Properties predicted by machine learning (not calculations).

## KLiAs₂Si₄O₁₂ in C2/m, evaluated at temperature T = 300 K
ML-r2SCAN+U results
lattice thermal conductivity without isotope scattering: 2.41 W/(m·K)

## Rb₂ZnH₂O in Cmcm
ML-GW (G0W0 from HSE06) results
predicted band gap E_g: 5.74 eV

## Rh₂FeAl in I4/mmm, (116) face
ML-DFT-PBEsol results
work function Φ: 4.61 eV

## Ta₅B₆/β-Ga₂O₃(100) metal-semiconductor junction
ML-DFT-r2SCAN results
interfacial energy γ: 1.36 J m-2

## AgAlSeO in Cc, oxygen vacancy
ML-r2SCAN with HSE06 band edges results
remark: further charges may be stable
E(0/−) - E_VBM: 2.05 eV

## cadmium sulfide in P6₄22, sulfur antisite on the cadmium site
ML-r2SCAN+rVV10 with HSE06 band edges results
remark: further charges may be stable
E(0/−) - E_VBM: 1.40 eV

## Ba₂GeOS₃ in Pmmm
ML-DFT-r2SCAN results
electronic contribution to the dielectric constant: 4.41

## Co₅Rh₂ in C2/c, neutral cobalt vacancy, Co-rich
ML-DFT-r2SCAN results
E_form: 1.54 eV

## MgZnS2 in P-4m2
ML-r2SCAN+rVV10 results
direction-averaged coefficient of linear thermal expansion (CLTE) at 300 K: 5.7 ppm/K

## ZrAl in Pm3̄m, Al–Zr antisite pair, charge: 0
ML-DFT-r2SCAN results
total energy change on exchanging the positions of two nearby atoms: 1.16 eV

## Ba₃CaSe₄ in Cmmm
ML-r2SCAN+rVV10 results
hole effective mass: 0.82 m0

## Zr3MoN6 in C2/m, neutral N vacancy, N-rich
ML-DFT-r2SCAN results
E_form: 1.29 eV

## HgFe₂P₁₂ in Pbcn, phosphorus vacancy
ML-DFT-HSE06 results
remark: further charges may be stable
E(0/−) - E_VBM: 0.87 eV

## Ga₀.₅₆₂₅In₀.₄₃₇₅P/Ga₀.₈₁₂₅In₀.₁₈₇₅As heterostructure, strained to GaAs (001)
ML-HSE06 + SOC results
remark: this method failed a lab check
valence band offset E_v(first layer) − E_v(second layer): -0.54 eV

## In0.1875Al0.8125As/In0.125Al0.875P on GaAs(110)
ML-HSE06 + SOC results
remark: this method failed a lab check
valence band offset E_v(first layer) − E_v(second layer): 0.53 eV

## YCuSbO in P4/nmm
ML-DFT-r2SCAN results
predicted band gap E_g: 0.00 eV

## Ca₂Ni₂Si in Fdd2
ML-DFT (LDA) results
formation energy per atom: -0.46 eV/atom

## AuGa₃F₁₂ in R3̄c
ML-DFT-r2SCAN results
predicted band gap E_g: 1.64 eV

## Mg8Be8Zn15Cd5S36 in P21, (001) surface
ML-r2SCAN+rVV10 results
ionisation energy: 6.47 eV

## MgO(110)–CuPd(110) interface
ML-r2SCAN+rVV10 results
remark: this method failed a lab check
ideal work of separation (W_sep): 1.93 J m-2

## Fe₀.₅₇W₀.₁₆Hf₀.₀₃B₀.₂₄ metallic glass
ML-DFT-r2SCAN results
remark: a learned potential made the glass
density: 10.27 g/cc

## a-Sn₀.₄₂In₀.₃₂Mg₀.₂₆O₁.₅₈
ML-DFT-r2SCAN results
remark: a learned potential made the glass
dielectric constant κ (static): 14.4

## BiPSe₄ in I4₁md
ML-DFT-r2SCAN results
low-frequency dielectric constant: 20.1

## Y₆Co₂RuO₁₅ in P1̄
ML-r2SCAN+U results
conduction-band effective mass: 8.0 m0

## amorphous Sc64Zr36 oxide
ML-r2SCAN+rVV10 results
remark: a learned potential made the glass
density: 4.55 g/cc

## Ga₀.₅₆₂₅In₀.₄₃₇₅As/Al₀.₁₈₇₅Ga₀.₈₁₂₅As₀.₁₂₅Sb₀.₈₇₅ heterostructure, strained to GaSb (001)
ML-HSE06 + SOC results
remark: this method failed a lab check
conduction band offset E_c(second layer) − E_c(first layer): 0.82 eV

## Y₄Zn₄Sn₄HgSe₁₅ in C2/c
ML-r2SCAN and r2SCAN+rVV10 results
low-frequency dielectric constant: 31.6

## a-Y₀.₆₂H₀.₃₈ (mass density 1.790 g cm⁻³)
ML-r2SCAN+rVV10 results
remark: a learned potential made the glass
ΔE_f: -0.48 eV/atom

## a-Zn₀.₃₆In₀.₃₂Mg₀.₃₂O₁.₁₆
ML-r2SCAN+rVV10 results
remark: a learned potential made the glass
ΔE_f: -1.99 eV/atom

## ZrOs4As9Si3 in R3
ML-DFT-r2SCAN results
formation energy per atom: -0.34 eV/atom

## ZnTe₀.₃₁₂₅Se₀.₆₈₇₅/Al₀.₉₃₇₅In₀.₀₆₂₅P heterostructure, strained to Si₀.₅₆₂₅Ge₀.₄₃₇₅ (001)
ML-HSE06 + SOC results
remark: this method failed a lab check
valence band offset E_v(first layer) − E_v(second layer): 0.62 eV

## Mg₂AuLaSe₄ in I4̄2m
ML-r2SCAN+rVV10 results
hole effective mass: 0.97 m0